Machine-learning estimates, not calculations

{"compound": "alpha-Al2O3", "space_group": "R-3c", "system": "Cl on O's site next to Sn on Al's site", "method": "ML-estimated hybrid DFT (HSE06)", "remark": "shallow levels aren't counted", "(+2/0) thermodynamic transition level above the valence band edge [eV]": 5.12}